Estimates for ideal, clean interfaces

According to surrogate r2SCAN+rVV10, HfTe5(010) on a RbYS2(11-20) substrate (remark: this method failed a lab check: work of separation) has a work of separation of 0.3 J/m².
According to surrogate r2SCAN+rVV10, P-6m2 MoP(10-10) on I4/mcm Co2B(101) has a work of separation of 3.7 J/m².
According to surrogate r2SCAN+rVV10, P6422 TaSi2(10-10) on Pm-3m SrHg(100) has a work of separation of 2.1 J/m².
According to surrogate r2SCAN+rVV10, Sr2Nb5O9(001) on a Ni3S2(10-11) substrate has a work of separation of 1.6 J/m².
At the surrogate r2SCAN+rVV10 level, P4/mbm V3B2(201) on F-43m GaAs(100) (remark: this method failed a lab check: work of separation) shows a work of separation of 2.7 J/m².
According to surrogate r2SCAN+rVV10, the interface between In(101) and valentinite-type Sb2O3(100) (remark: this method failed a lab check: a work of adhesion's change between two substrates) has a work of separation of 0.2 J/m².
According to surrogate r2SCAN+rVV10, Im-3m Ta(110) on Pnnm InS(100) (remark: this method failed a lab check: work of separation) has a work of separation of 2.9 J/m².
According to surrogate r2SCAN+rVV10, Rh(111) on a BeSe(111)A substrate (remark: this method failed a lab check: work of separation) has a work of separation of 1.9 J/m².
According to surrogate r2SCAN+rVV10, Ba3SnO(110) on a KMgF3(100) substrate (remark: this method failed a lab check: work of separation) has a work of separation of 0.4 J/m².
At the surrogate r2SCAN+rVV10 level, Pnma CaTiO3(010) on P63mc MgTe(11-20) shows a work of separation of 0.9 J/m².
According to surrogate r2SCAN+rVV10, TiRe(100) on an AlB2(10-12) substrate has a work of separation of 6.3 J/m².
According to surrogate r2SCAN+rVV10, SeO2(100) on a CdP2(100) substrate has a work of separation of 0.5 J/m².
At the surrogate r2SCAN+rVV10 level, NiMnSb(111) on a BiPO4(10-10) substrate (remark: this method failed a lab check: work of separation) shows a work of separation of 1.8 J/m².
According to surrogate r2SCAN+rVV10, Fm-3m TiN(100) on Pm-3m HoHg(110) has a work of separation of 1.8 J/m².
According to surrogate r2SCAN+rVV10, NaHoS2(10-14) on a BaWO4(001) substrate has a work of separation of 0.8 J/m².
At the surrogate r2SCAN+rVV10 level, PrMg2(110) on a Hf3Ge2(110) substrate shows a work of separation of 2.8 J/m².